Estimates, from a fitted model

For each compound: ML-estimated band gap [eV]; ML-estimated Debye temperature [kelvins]
Na2ZnSnSe4: 2.05 189
Br3I3O13Sm9Ta: 3.91 252
CuZn2AlS4: 3.21 360
CsCr4InS8 [C2/m]: 1.27 295
Ba1.9Sr0.1Mn2Sb2O: 0.59 227
As4Gd3LiO12: 4.43 347
CsSn0.8Ge0.2Br3: 1.88 135
ErIrO3 [P63cm]: 1.87 354
nickel dioxide (NiO2): 0.96 472
Sn0.99In0.01O2: 3.84 551
Mg6Cd3Ge3P10: 1.62 343
orthorhombic Ag2Mo2P2S11 [Pnma]: 1.80 224
BK3N2: 2.84 281
Eu2S3: 1.69 264
CILaN2: 3.64 237
Li2MoS6Sn: 1.76 246